Machine-learning estimates, not calculations

| Crystal | Method | Remark | W_sep [J/m^2] |
|---|---|---|---|
| monoclinic Cu2SnS3(010) covered by rhombohedral LaAlO3(10-14) | ML-r2SCAN+rVV10 | - | 1.18 |
| trigonal PtTe2(0001) covered by cubic VN(100) | ML-r2SCAN+rVV10 | - | 0.79 |
| orthorhombic WP2(010) covered by tetragonal NbPd3(101) | ML-r2SCAN+rVV10 | - | 3.94 |
| cubic ZnRh2O4(100) covered by tetragonal AgAlSe2(101) | ML-r2SCAN+rVV10 | - | 1.85 |
| Pt3Sn(111) on top of orthorhombic perovskite-structured LaInO3(001) | ML-r2SCAN+rVV10 | this method failed a lab check: a work of adhesion's change between two substrates | 1.56 |
| Im-3m Nb(111) on P-3m1 CaMg2Sb2(0001) | ML-r2SCAN+rVV10 | this method failed a lab check: work of separation | 2.52 |
| hexagonal Cr2AlC(0001) covered by orthorhombic CuTe(001) | ML-r2SCAN+rVV10 | - | 2.18 |
| tetragonal Hf3Ge(100) covered by hexagonal TaGe2(10-11) | ML-r2SCAN+rVV10 | - | 3.96 |
| cubic Au(100) covered by tetragonal ZrH2(101) | ML-r2SCAN+rVV10 | - | 2.7 |
| cubic CdF2(111) covered by cubic KH(100) | ML-r2SCAN+rVV10 | - | 0.45 |
| hexagonal Hf3Al3C5(0001) covered by cubic CuAu3(110) | ML-r2SCAN+rVV10 | - | 3.05 |
| Al(001) on top of rutile-structured OsO2(110) | ML-r2SCAN+rVV10 | this method has passed no lab check, and failed one on pairs that react | 3.09 |
| Fm-3m Pd(111) on P-3m1 AgScSe2(10-12) | ML-r2SCAN+rVV10 | this method failed a lab check: work of separation | 1.91 |
| P-43m Cu3TaSe4(110) on P21/c Pb2O3(100) | ML-r2SCAN+rVV10 | - | 0.85 |
| tetragonal ZrO2(001) covered by cubic Ta(110) | ML-r2SCAN+rVV10 | this method failed a lab check: work of separation | 2.59 |
| tetragonal Gd2BiO2(101) covered by hexagonal Ru7B3(10-10) | ML-r2SCAN+rVV10 | - | 2.45 |
| cubic HfO2(111) covered by cubic YZn(100) | ML-r2SCAN+rVV10 | this method failed a lab check: work of separation | 1.59 |
| orthorhombic SrSn(010) covered by tetragonal ZrSiSe(001) | ML-r2SCAN+rVV10 | - | 0.83 |
| Pm-3m TmIn3(110) on F-43m ScPtSb(110) | ML-r2SCAN+rVV10 | this method failed a lab check: work of separation | 2.28 |
| P212121 BaSiO3(001) on R-3m KPrTe2(0001) | ML-r2SCAN+rVV10 | - | 0.37 |
| rhombohedral PdCoO2(01-12) covered by monoclinic Nb2Se3(10-1) | ML-r2SCAN+rVV10 | - | 0.67 |
| Fm-3m Co(111) on I41/amd Sn(100) | ML-r2SCAN+rVV10 | - | 2.74 |
| Pm-3m TbHg(100) on F-43m ZnSe(100) | ML-r2SCAN+rVV10 | this method failed a lab check: work of separation | 2.46 |
| Os(0001) on top of rutile-structured OsO2(101) | ML-r2SCAN+rVV10 | this method has passed no lab check, and failed one on pairs that react | 3.18 |
| cubic CaO(100) covered by orthorhombic AuSn4(110) | ML-r2SCAN+rVV10 | this method failed a lab check: work of separation | 0.81 |
| P63/mmc Ti2AlN(10-10) on P63/mmc MoSe2(0001) | ML-r2SCAN+rVV10 | this method failed a lab check: work of separation | 0.66 |
| trigonal BaZnO2(01-12) covered by cubic BaSnO3(100) | ML-r2SCAN+rVV10 | - | 2 |
| hexagonal Mo2GaC(0001) covered by hexagonal NbAu2(11-20) | ML-r2SCAN+rVV10 | - | 4.89 |
| tetragonal Nb3B2(100) covered by tetragonal ZrAl3(101) | ML-r2SCAN+rVV10 | - | 4.1 |
| tetragonal Cr5B3(001) covered by cubic YPt2(100) | ML-r2SCAN+rVV10 | - | 4.07 |
| cubic Co2FeAl(110) covered by monoclinic Ti8Se3(001) | ML-r2SCAN+rVV10 | - | 3.47 |
| cubic Mo(110) covered by cubic Cu(100) | ML-r2SCAN+rVV10 | - | 4.34 |